{"compound": "NaNbO3–LaAl0.25In0.75O3 heterointerface, (001) orientation, at the in-plane lattice constant of NdGaO3", "method": "an ML model of a dielectric-dependent hybrid + SOC", "remark": "this method failed a lab check", "hole barrier from the first layer into the second [eV]": -0.45}
{"compound": "BaCd2P2", "space_group": "P-3m1", "method": "ML-r2SCAN+rVV10", "remark": "without LO-TO splitting", "highest zone-center phonon frequency [cm⁻¹]": 249}